# A fitted model's guesses for possibly hypothetical materials (not simulated directly)

[ML-r2SCAN meta-GGA] non-crystalline Ti0.59Ta0.29Zr0.12O2.145 (remark: a learned potential made the glass): static relative permittivity = 25.7
[ML-r2SCAN meta-GGA] orthorhombic Sr-Y-Ir compound Sr3Y3Ir14 (Fmmm, orthorhombic): plasma frequency = 2.66 eV
[ML-r2SCAN+rVV10 with HSE06 band edges] InSe monolayer/Sb(01-12) (remark: this method failed a lab check): electron barrier height = 0.28 eV
[ML-r2SCAN+rVV10] hexagonal titanium gallium antimonide Ti5GaSb3(0001) surface (P6_3/mcm, hexagonal): surface formation energy = 1.61 J m-2
[ML-HSE06 hybrid DFT] RbAgNpS3 (Cmcm): predicted band gap = 2.06 eV
[ML-r2SCAN meta-GGA] orthorhombic strontium tin sulfide Sr2SnS4 (Ama2, orthorhombic): ΔH_f = -1.62 eV/atom
[ML-r2SCAN+rVV10 with HSE06 band edges] CaZn2P2(10-11) (P-3m1) grown on AlP(110) (F-43m), fit 2: VBO (film relative to the substrate) = 1.11 eV
[ML-r2SCAN+U] Fe(CO3)F (P-62c): bulk modulus = 74 GPa
[ML-r2SCAN meta-GGA] Na3Ta4O12 (P1): electron effective mass m* = 4.2 mₑ
[ML-r2SCAN meta-GGA] HfSi (C2/m), (001) surface: surface formation energy = 1.93 J m-2
[ML-HSE06 hybrid DFT] orthorhombic lithium magnesium bromide Li2MgBr4 (Cmmm, orthorhombic): predicted band gap = 5.82 eV
[ML-r2SCAN+rVV10] Bi2Te3 monolayer/IrO2(110): ideal work of separation (unrelaxed) = 1.39 J m-2
[ML-r2SCAN with HSE06's shift] amorphous La96Cr4 oxynitride with 11% N (remark: a learned potential made the glass; this method failed a lab check): predicted optical band gap (Tauc) = 3.28 eV
[ML-r2SCAN+rVV10] tetragonal zinc plutonium tin chloride ZnPuSnCl6 (I-42m, tetragonal): effective hole mass = 10.6 mₑ
[ML-r2SCAN meta-GGA] triclinic Bi2Se6O21 (P-1, triclinic), v(O)^0 defect, O-rich: formation energy = 0.62 eV
[ML-r2SCAN+rVV10] Fm-3m ZrN(100) on Fm-3m K2Te(110), fit 3 (remark: this method failed a lab check): work per unit area to separate the interface into two free surfaces = 0.51 J m-2